Estimated by a model fitted to DFT

When I4/mmm Rb2HgO2(001) on Pnnm FeSe2(101) is calculated with surrogate r2SCAN+rVV10, the separation work is 0.3 J m⁻².
We ran surrogate r2SCAN+rVV10 on the LuRh₂(111) (Fd3̄m)/PrMg₂(111) (Fd3̄m) interface and found that its separation work is 3.5 J m⁻².
When P63/mmc Hf(10-11) on Fm-3m YSe(100) is calculated with surrogate r2SCAN+rVV10, the separation work is 1.7 J m⁻².
When Ibam Ti6Ge5(011) on I4/mmm VNi3(112) is calculated with surrogate r2SCAN+rVV10, the separation work is 3.8 J m⁻².
When the Nb₃Te(110) (Pm3̄n)/TmAu(110) (Pm3̄m) interface is calculated with surrogate r2SCAN+rVV10, the separation work is 3 J m⁻².
We ran surrogate r2SCAN+rVV10 on the ZnTe(110) (F4̄3m)/KBr(100) (Fm3̄m) interface and found that its separation work is 0.2 J m⁻².
We ran surrogate r2SCAN+rVV10 on P213 ZrOS(100) on F-43m NbFeSb(100) and found that its separation work is 2.4 J m⁻².
We ran surrogate r2SCAN+rVV10 on the Ir(001)–NiGe(111) (MnP type) interface (remark: this method has passed no lab check, and failed one on pairs that react) and found that its ideal work of separation (W_sep) is 4.3 J m⁻².
We ran surrogate r2SCAN+rVV10 on the IrP₃(100) (Im3̄)/Cu₃TaS₄(100) (P4̄3m) interface and found that its separation work is 0.8 J m⁻².
We ran surrogate r2SCAN+rVV10 on Pm-3m ThRh3(100) on P4mm BaTiO3(100) (remark: this method failed a lab check: work of separation) and found that its separation work is 2.9 J m⁻².
When P63/mmc Er(0001) on Im-3m Cs(110) is calculated with surrogate r2SCAN+rVV10, the separation work is 0.6 J m⁻².
When the Pm(0001) (P6₃/mmc)/SiO₂(011̄1) (P3₂21) interface is calculated with surrogate r2SCAN+rVV10 (remark: this method failed a lab check: work of separation), the separation work is 2.1 J m⁻².
We ran surrogate r2SCAN+rVV10 on the Er(101̄1) (P6₃/mmc)/PdAs₂(100) (Pa3̄) interface and found that its separation work is 3.4 J m⁻².
When Fd-3m LuIr2(111) on P-3m1 MgO2H2(0001) is calculated with surrogate r2SCAN+rVV10 (remark: this method failed a lab check: work of separation), the separation work is 1.6 J m⁻².
We ran surrogate r2SCAN+rVV10 on the Ba₃V₂O₈(0001) (R3̄m)/BaSnO₃(100) (Pm3̄m) interface and found that its separation work is 0.8 J m⁻².
We ran surrogate r2SCAN+rVV10 on the WP₂(010) (Cmc2₁)/InOF(011) (Fddd) interface (remark: this method failed a lab check: work of separation) and found that its separation work is 0.8 J m⁻².